Approximate values from a learned model for possibly hypothetical materials (not first-principles results):

With ML-r²SCAN with HSE06's shift, we obtain for a-SnGeZnOx (Sn:Ge:Zn = 83:8:9) (remark: a learned potential made the glass; this method failed a lab check) a predicted optical band gap (Tauc) of 2.2 eV.
Calculations on a-Zr0.5Ba0.39W0.11Ox with ML-r²SCAN with HSE06's shift (remark: a learned potential made the glass; this method failed a lab check) yield a predicted optical band gap (Tauc) of 4.8 eV.
With ML-r²SCAN with HSE06's shift, we obtain for a-Al-Mg-Hf-O-N (cation ratio Al:Mg:Hf = 55:25:20, N/(N+O) = 0.27) (remark: a learned potential made the glass; this method failed a lab check) a predicted optical band gap (Tauc) of 4.4 eV.
With ML-r²SCAN with HSE06's shift, we obtain for a-Si0.52Sr0.35Mg0.13Ox (remark: a learned potential made the glass; this method failed a lab check) a predicted optical band gap (Tauc) of 6.0 eV.
Calculations on a-La-Si-Al-O-N (cation ratio La:Si:Al = 38:37:25, N/(N+O) = 0.26) with ML-r²SCAN with HSE06's shift (remark: a learned potential made the glass; this method failed a lab check) yield a predicted optical band gap (Tauc) of 4.5 eV.
With ML-r²SCAN with HSE06's shift, we obtain for a-Hf0.31In0.3Sn0.27Ti0.12Ox (remark: a learned potential made the glass; this method failed a lab check) a predicted optical band gap (Tauc) of 3.6 eV.
With ML-r²SCAN with HSE06's shift, we obtain for a-Si0.45Hf0.27Ta0.15Ti0.13Ox (remark: a learned potential made the glass; this method failed a lab check) a predicted optical band gap (Tauc) of 4.6 eV.
With ML-r²SCAN with HSE06's shift, we obtain for a-Al–Sb–Se (4 at.% Al, 20 at.% Sb and 76 at.% Se) (remark: a learned potential made the glass; this method failed a lab check) a predicted optical band gap (Tauc) of 1.3 eV.
With ML-r²SCAN with HSE06's shift, we obtain for amorphous Ti50Al50 oxide (remark: a learned potential made the glass; this method failed a lab check) a predicted optical band gap (Tauc) of 4.2 eV.
With ML-r²SCAN with HSE06's shift, we obtain for a-SiZrOx (Si:Zr = 72:28) (remark: a learned potential made the glass; this method failed a lab check) a predicted optical band gap (Tauc) of 5.9 eV.
With ML-r²SCAN with HSE06's shift, we obtain for amorphous Pb35La34Hf31 oxide (remark: a learned potential made the glass; this method failed a lab check) a predicted optical band gap (Tauc) of 3.2 eV.
Calculations on a-Ge–P–Te–S (17 at.% Ge, 11 at.% P, 28 at.% Te and 44 at.% S) with ML-r²SCAN with HSE06's shift (remark: a learned potential made the glass; this method failed a lab check) yield a predicted optical band gap (Tauc) of 1.1 eV.
With ML-r²SCAN with HSE06's shift, we obtain for a-Mg-Lu-O-N (cation ratio Mg:Lu = 90:10, N/(N+O) = 0.5) (remark: a learned potential made the glass; this method failed a lab check) a predicted optical band gap (Tauc) of 2.6 eV.
With ML-r²SCAN with HSE06's shift, we obtain for a-Ta0.53Ti0.24B0.23Ox (remark: a learned potential made the glass; this method failed a lab check) a predicted optical band gap (Tauc) of 4.4 eV.
Calculations on a-Ge–Sb–Te–Se (33 at.% Ge, 15 at.% Sb, 6 at.% Te and 46 at.% Se) with ML-r²SCAN with HSE06's shift (remark: a learned potential made the glass; this method failed a lab check) yield a predicted optical band gap (Tauc) of 0.9 eV.
With ML-r²SCAN with HSE06's shift, we obtain for a-GeSiTiOx (Ge:Si:Ti = 50:39:11) (remark: a learned potential made the glass; this method failed a lab check) a predicted optical band gap (Tauc) of 5.2 eV.
Calculations on a-Al0.65Si0.29Y0.06Ox with ML-r²SCAN with HSE06's shift (remark: a learned potential made the glass; this method failed a lab check) yield a predicted optical band gap (Tauc) of 6.1 eV.
Calculations on a-In0.4Sn0.31W0.29Ox with ML-r²SCAN with HSE06's shift (remark: a learned potential made the glass; this method failed a lab check) yield a predicted optical band gap (Tauc) of 3.5 eV.
Calculations on a-Sr-Zr-Al-La-O-N (cation ratio Sr:Zr:Al:La = 48:33:15:4, N/(N+O) = 0.38) with ML-r²SCAN with HSE06's shift (remark: a learned potential made the glass; this method failed a lab check) yield a predicted optical band gap (Tauc) of 3.3 eV.
With ML-r²SCAN with HSE06's shift, we obtain for a-Y-Ta-Si-O-N (cation ratio Y:Ta:Si = 50:30:20, N/(N+O) = 0.5) (remark: a learned potential made the glass; this method failed a lab check) a predicted optical band gap (Tauc) of 3.5 eV.
With ML-r²SCAN with HSE06's shift, we obtain for a-Al-Hf-Sr-O-N (cation ratio Al:Hf:Sr = 75:14:11, N/(N+O) = 0.2) (remark: a learned potential made the glass; this method failed a lab check) a predicted optical band gap (Tauc) of 4.6 eV.
With ML-r²SCAN with HSE06's shift, we obtain for a-Si-Mg-O-N (cation ratio Si:Mg = 74:26, N/(N+O) = 0.35) (remark: a learned potential made the glass; this method failed a lab check) a predicted optical band gap (Tauc) of 5.3 eV.
With ML-r²SCAN with HSE06's shift, we obtain for a-Zr0.4Al0.29P0.23Nb0.08Ox (remark: a learned potential made the glass; this method failed a lab check) a predicted optical band gap (Tauc) of 4.8 eV.
With ML-r²SCAN with HSE06's shift, we obtain for a-YTiOx (Y:Ti = 90:10) (remark: a learned potential made the glass; this method failed a lab check) a predicted optical band gap (Tauc) of 4.6 eV.
Calculations on a-Si0.57Al0.37Sr0.06Ox with ML-r²SCAN with HSE06's shift (remark: a learned potential made the glass; this method failed a lab check) yield a predicted optical band gap (Tauc) of 6.5 eV.
Calculations on a-Si0.5Mg0.46Zr0.04Ox with ML-r²SCAN with HSE06's shift (remark: a learned potential made the glass; this method failed a lab check) yield a predicted optical band gap (Tauc) of 5.9 eV.
With ML-r²SCAN with HSE06's shift, we obtain for a-Ti-Zr-Si-O-N (cation ratio Ti:Zr:Si = 65:25:10, N/(N+O) = 0.14) (remark: a learned potential made the glass; this method failed a lab check) a predicted optical band gap (Tauc) of 3.6 eV.
Calculations on a-Si-Al-O-N (cation ratio Si:Al = 70:30, N/(N+O) = 0.59) with ML-r²SCAN with HSE06's shift (remark: a learned potential made the glass; this method failed a lab check) yield a predicted optical band gap (Tauc) of 5.0 eV.
With ML-r²SCAN with HSE06's shift, we obtain for a-Ti–Ga–Te (45 at.% Ti, 18 at.% Ga and 37 at.% Te) (remark: a learned potential made the glass; this method failed a lab check) a predicted optical band gap (Tauc) of 1.9 eV.
With ML-r²SCAN with HSE06's shift, we obtain for a-Zr0.43Hf0.37La0.2Ox (remark: a learned potential made the glass; this method failed a lab check) a predicted optical band gap (Tauc) of 5.3 eV.
With ML-r²SCAN with HSE06's shift, we obtain for a-Zr0.51Ti0.39Sc0.1Ox (remark: a learned potential made the glass; this method failed a lab check) a predicted optical band gap (Tauc) of 4.3 eV.
With ML-r²SCAN with HSE06's shift, we obtain for a-Si-O-N (N/(N+O) = 0.09) (remark: a learned potential made the glass; this method failed a lab check) a predicted optical band gap (Tauc) of 6.7 eV.